{"compound": "FeAg₂ZrF₈ (iron silver zirconium fluoride)", "space_group": "I4̄", "method": "ML-r²SCAN", "estimated hydrostatic deformation potential of the lowest direct gap (dE/d ln V) [eV]": 0.1}
{"compound": "SrVF₄ (strontium vanadium fluoride)", "space_group": "I4₁md", "method": "ML-r²SCAN+U", "estimated hydrostatic deformation potential of the lowest direct gap (dE/d ln V) [eV]": -0.6}
{"compound": "Ba₄P₂O", "space_group": "I4mm", "method": "ML-r²SCAN+rVV10", "estimated hydrostatic deformation potential of the lowest direct gap (dE/d ln V) [eV]": 1.8}
{"compound": "KPrGeTe₄", "space_group": "P2₁", "method": "ML-r²SCAN+rVV10", "remark": "4f levels left out", "estimated hydrostatic deformation potential of the lowest direct gap (dE/d ln V) [eV]": 1.9}
{"compound": "Ca₃CrP₄ (calcium chromium phosphide)", "space_group": "Pmn2₁", "method": "ML-r²SCAN", "estimated hydrostatic deformation potential of the lowest direct gap (dE/d ln V) [eV]": 0.3}
{"compound": "CaHF", "space_group": "P4/nmm", "method": "ML-r²SCAN+rVV10", "estimated hydrostatic deformation potential of the lowest direct gap (dE/d ln V) [eV]": 0.8}
{"compound": "BaTaVO6", "space_group": "P312", "method": "ML-r²SCAN", "estimated hydrostatic deformation potential of the lowest direct gap (dE/d ln V) [eV]": -0.4}
{"compound": "Mg₁₀Cd₃PS₆O₁₀", "space_group": "P1̄", "method": "ML-r²SCAN", "estimated hydrostatic deformation potential of the lowest direct gap (dE/d ln V) [eV]": -1.9}
{"compound": "pyrochlore Ca₂Sb₂O₇", "method": "ML-r²SCAN", "estimated hydrostatic deformation potential of the lowest direct gap (dE/d ln V) [eV]": -9.7}
{"compound": "TiVZn₂Si₄Sb₁₂", "space_group": "Pnma", "method": "ML-r²SCAN+U", "estimated hydrostatic deformation potential of the lowest direct gap (dE/d ln V) [eV]": 0.7}
{"compound": "TlTa₃O₆(MoO₃)₂", "space_group": "P3̄m1", "method": "ML-r²SCAN", "estimated hydrostatic deformation potential of the lowest direct gap (dE/d ln V) [eV]": -0.1}
{"compound": "Ca₈Ga₂As₂Se₇", "space_group": "P3̄m1", "method": "ML-r²SCAN+rVV10", "estimated hydrostatic deformation potential of the lowest direct gap (dE/d ln V) [eV]": 1.2}
{"compound": "Sr₃AgSi₂O₈", "space_group": "P1", "method": "ML-r²SCAN", "estimated hydrostatic deformation potential of the lowest direct gap (dE/d ln V) [eV]": -0.6}
{"compound": "Ni₂(PO₄)Cl", "space_group": "Pna2₁", "method": "ML-r²SCAN", "estimated hydrostatic deformation potential of the lowest direct gap (dE/d ln V) [eV]": -0.3}
{"compound": "C₈H₄O₈Sn₂", "space_group": "P1̄", "method": "ML-r²SCAN+rVV10", "estimated hydrostatic deformation potential of the lowest direct gap (dE/d ln V) [eV]": 2.3}
{"compound": "LaLuF6", "space_group": "Fm-3m", "method": "ML-r²SCAN", "estimated hydrostatic deformation potential of the lowest direct gap (dE/d ln V) [eV]": -4.9}
{"compound": "Ca₂₃AgHf₄O₃₂ (calcium silver hafnium oxide)", "space_group": "P2/m", "method": "ML-r²SCAN", "estimated hydrostatic deformation potential of the lowest direct gap (dE/d ln V) [eV]": 0.4}
{"compound": "Gd4Zr3TeO15", "space_group": "P21/c", "method": "ML-r²SCAN", "estimated hydrostatic deformation potential of the lowest direct gap (dE/d ln V) [eV]": -3.7}
{"compound": "KNaPdF6", "space_group": "P312", "method": "ML-r²SCAN", "estimated hydrostatic deformation potential of the lowest direct gap (dE/d ln V) [eV]": -0.3}
{"compound": "Mg₂ZnPt₃S₁₂ (magnesium zinc platinum sulfide)", "space_group": "P1", "method": "ML-r²SCAN+rVV10", "estimated hydrostatic deformation potential of the lowest direct gap (dE/d ln V) [eV]": 0.4}
{"compound": "C7H5CdN3Al2", "space_group": "Pnma", "method": "ML-r²SCAN+rVV10", "estimated hydrostatic deformation potential of the lowest direct gap (dE/d ln V) [eV]": 2.2}
{"compound": "Ba₂Ge₉Mo₃Se₈S₁₈", "space_group": "P3̄1c", "method": "ML-r²SCAN+rVV10", "estimated hydrostatic deformation potential of the lowest direct gap (dE/d ln V) [eV]": 0.7}
{"compound": "Ca₄Hf₃O₁₀ (calcium hafnium oxide)", "space_group": "I4/mmm", "method": "ML-r²SCAN", "estimated hydrostatic deformation potential of the lowest direct gap (dE/d ln V) [eV]": 0.2}
{"compound": "SrLi₂CaTe₂ (strontium lithium calcium telluride)", "space_group": "I4̄", "method": "ML-r²SCAN+rVV10", "estimated hydrostatic deformation potential of the lowest direct gap (dE/d ln V) [eV]": 1.1}
{"compound": "ReSnZrO6", "space_group": "P42nm", "method": "ML-r²SCAN+U", "estimated hydrostatic deformation potential of the lowest direct gap (dE/d ln V) [eV]": -0.2}
{"compound": "BaSnF₆ (barium tin fluoride)", "space_group": "P4₃2₁2", "method": "ML-r²SCAN", "estimated hydrostatic deformation potential of the lowest direct gap (dE/d ln V) [eV]": -2.0}
{"compound": "Ca₆In₆Ge₂Te₁₀Se", "space_group": "P1̄", "method": "ML-r²SCAN+rVV10", "estimated hydrostatic deformation potential of the lowest direct gap (dE/d ln V) [eV]": 1.5}
{"compound": "BaSr4S5", "space_group": "P1", "method": "ML-r²SCAN", "estimated hydrostatic deformation potential of the lowest direct gap (dE/d ln V) [eV]": 1.9}
{"compound": "FrSm(CO₃)₂", "space_group": "P2/m", "method": "ML-r²SCAN", "remark": "4f levels left out", "estimated hydrostatic deformation potential of the lowest direct gap (dE/d ln V) [eV]": -2.3}
{"compound": "CoTi4(IO4)6", "space_group": "R-3", "method": "ML-r²SCAN+U", "estimated hydrostatic deformation potential of the lowest direct gap (dE/d ln V) [eV]": 0.6}
{"compound": "PbSi2O5", "space_group": "Pnma", "method": "ML-r²SCAN", "estimated hydrostatic deformation potential of the lowest direct gap (dE/d ln V) [eV]": 1.4}
{"compound": "CsBaSbS₄", "space_group": "Pnma", "method": "ML-r²SCAN+rVV10", "estimated hydrostatic deformation potential of the lowest direct gap (dE/d ln V) [eV]": 1.1}